formula	theory	remark	valence offset (film less substrate) [eV]
R-3c Ga2O3(0001) on P42/mnm TiO2(100)	ML-r2SCAN+rVV10 with HSE06 band edges	-	0.86
Fd3̄m ZnGa₂O₄(100)/R3̄c Ba₃W₂O₉(112̄0) interface	ML-r2SCAN+rVV10 with HSE06 band edges	-	-1.27
F4̄3m ZnS(110)/P4₂/nmc ZrO₂(101) interface	ML-r2SCAN+rVV10 with HSE06 band edges	-	2.08
C2/m GaTe(201̄)/Imm2 SrSi₆N₈(110) interface, fit 2	ML-r2SCAN+rVV10 with HSE06 band edges	-	1.34
R3̄m MgCN₂(112̄0)/I4̄2d CuGaSe₂(110) interface	ML-r2SCAN+rVV10 with HSE06 band edges	-	-1.99
P4̄3m Cu₃TaTe₄(110)/Pm3̄m BaSnO₃(110) interface	ML-r2SCAN+rVV10 with HSE06 band edges	-	2.69
I4/m XeIF₇(001)/I4/mmm K₂HgO₂(001) interface	ML-r2SCAN+rVV10 with HSE06 band edges	-	-3.02
I4/mmm Bi₂O₂Se(103)/R3̄m KPrTe₂(0001) interface	ML-r2SCAN+rVV10 with HSE06 band edges	4f levels left out	-1.49
P3̄m1 Ge₂Sb₂Te₅(0001)/P6₃/mmc GaS(0001) interface	ML-r2SCAN+rVV10 with HSE06 band edges	-	1.46
Fm3̄m NaBr(100)/Pnna BiNbO₄(010) interface	ML-r2SCAN+rVV10 with HSE06 band edges	-	-0.07
F4̄3m GaP(110)/F4̄3m GaP(110) interface, fit 2	ML-r2SCAN+rVV10 with HSE06 band edges	-	0.01
P-3m1 ZrS2(0001) on R-3 SbI3(0001)	ML-r2SCAN+rVV10 with HSE06 band edges	-	-0.64
Fd3̄m MgSc₂S₄(100)/R3̄m NaLuS₂(101̄4) interface	ML-r2SCAN+rVV10 with HSE06 band edges	-	-0.62
P-3m1 MgAl2C2(10-11) on Cmcm KCuO2(010), fit 2	ML-r2SCAN+rVV10 with HSE06 band edges	-	2.24
Pm3̄m SrMnO₃(110)/Ia3̄ Y₂O₃(110) interface	ML-r2SCAN+rVV10 with HSE06 band edges	-	0.02
R3̄m CuInO₂(011̄2)/Fd3̄m Si(110) interface	ML-r2SCAN+rVV10 with HSE06 band edges	-	-0.90